Machine-learning estimates, not calculations

Q: What does ML-estimated r2SCAN+rVV10 give for an YAg (100) [Pm-3m]/SrMg (110) [Pm-3m] stack?
A: The work of interfacial separation is 1.72 J/m2.

Task: estimate the ML-estimated r2SCAN+rVV10 result for Ti(0001) on TiSi2(010) (C54 structure) (remark: this method has passed no lab check, and failed one on pairs that react).
Answer: work of separation (WoS) 4.17 J/m2

Task: estimate the ML-estimated r2SCAN+rVV10 result for a Nb3B2 (110) [P4/mbm]/ZnSe2 (110) [Pa-3] stack (remark: this method failed a lab check: work of separation).
Answer: work of interfacial separation 3.55 J/m2

Q: What does ML-estimated r2SCAN+rVV10 give for an Al (111)/RhSi (001) stack (remark: this method has passed no lab check, and failed one on pairs that react)?
A: The work of separation (WoS) is 2.55 J/m2.

Task: estimate the ML-estimated r2SCAN+rVV10 result for a Cu (110) [Fm-3m]/CdP2 (100) [Pna21] stack (remark: this method failed a lab check: work of separation).
Answer: work of interfacial separation 1.69 J/m2

Task: estimate the ML-estimated r2SCAN+rVV10 result for a Ni2Ge (001) [Pnma]/WC (10-10) [P-6m2] stack.
Answer: work of interfacial separation 4.31 J/m2

Q: What does ML-estimated r2SCAN+rVV10 give for Cmcm BaPd(010) on Im-3 IrSb3(110) (remark: this method failed a lab check: work of separation)?
A: The work of interfacial separation is 1.64 J/m2.

Task: estimate the ML-estimated r2SCAN+rVV10 result for a BN (100) [F-43m]/ZrSe3 (001) [P21/m] stack.
Answer: work of interfacial separation 0.47 J/m2

Task: estimate the ML-estimated r2SCAN+rVV10 result for a CoSn (0001) [P6/mmm]/W (100) [Im-3m] stack.
Answer: work of interfacial separation 5.21 J/m2

Task: estimate the ML-estimated r2SCAN+rVV10 result for a CuAl2 (110) [I4/mcm]/SrN6 (001) [Fddd] stack (remark: this method failed a lab check: work of separation).
Answer: work of interfacial separation 0.71 J/m2

Task: estimate the ML-estimated r2SCAN+rVV10 result for a Sn (100) [I41/amd]/LaRh (001) [Cmcm] stack.
Answer: work of interfacial separation 2.12 J/m2

Q: What does ML-estimated r2SCAN+rVV10 give for Co(0001) on Ti2N(110) (anti-rutile structure) (remark: this method has passed no lab check, and failed one on pairs that react)?
A: The work of separation (WoS) is 3.61 J/m2.